Machine-learning estimates, not calculations

formula & symmetry & case & method & remark & result \\
\hline
rutile TiO2 & - & Cu on Ti's site next to a vacancy of O & ML-HSE06 & - & binding energy evaluated at the host's own trapped hole's level 0.63 eV \\
3C-SiC & - & one Ge atom in place of a host Si atom and substitutional O on the C site on neighbouring sites & ML-estimated HSE06 & - & pair binding energy at total charge 0 0.31 eV \\
Si2N2O & Cmc21 & Mo migration by the interstitial mechanism, orthorhombic, charge 0 & estimated r2SCAN & - & activation energy for migration 0.74 eV \\
InGaZnO4 & P2/m & P on O's site next to interstitial Li, an ordered alloy & surrogate HSE06 & - & binding energy for P_O(-1) + Li_i(+1) → P_O–Li_i(0) 0.63 eV \\
β-Si3N4 & - & Al_Si substitution paired with zinc replacing a silicon atom & surrogate HSE06 & - & binding energy of the neutral pair 0.38 eV \\
zinc-blende ZnSe & - & interstitial Mn atom and an extra Ni atom between lattice sites on neighbouring sites & surrogate HSE06 & shallow levels aren't counted & transition level for +3/+2 relative to the VBM 0.25 eV \\
hafnon (HfSiO4) & - & nearest-neighbour pair of substitutional In on the Si site and a single Hf vacancy & surrogate HSE06 & - & fixed-charge binding energy for In_Si(0) + v_Hf(+2) → In_Si–v_Hf(+2) 1.58 eV \\
beta-Ga2O3 & C2/m & first-neighbour pair formed by substitutional Si on the O site and the Mg_Ga substitutional defect & surrogate HSE06 & shallow levels aren't counted & charge transition level (0/-1) below the conduction band minimum 1.01 eV \\